Neural-network predictions for known or invented materials

tetragonal Ni5GeSe2 in I4/mmm, #139 / ML-r²SCAN+rVV10 / predicted band gap: 0.0 eV
cubic copper(II) selenide in F-43m, #216 / ML-DFT (r2SCAN) / bulk modulus B: 77 GPa
amorphous AlZnPSiOx (Al:Zn:P:Si = 75:12:8:5) / ML-r²SCAN with HSE06's shift (remark: a learned potential made the glass; this method failed a lab check) / predicted Tauc-plot optical bandgap: 5.1 eV
amorphous SiO2/HfO2 with a mixed-oxide dipole layer (75% Ge, 25% Ga) / ML-DFT (r2SCAN) (remark: a learned potential made the glass; this method failed a lab check; the HfO2 is largely crystalline) / V_t shift: -0.01 V
monoclinic Na4Np2MnTlBr12 in P2, #3 / ML-r²SCAN+rVV10 / bulk modulus B: 21 GPa
monoclinic MnSCl(100) surface in C2/m, #12 / ML-r²SCAN+rVV10 / ionisation energy: 6.5 eV
Y2Li2Te3S in Cm / ML-r²SCAN and r²SCAN+rVV10 / high-frequency dielectric constant: 7.0
monoclinic Cu3MgMnAsO6 in C2, #5 / ML-r²SCAN+U / shear modulus: 52 GPa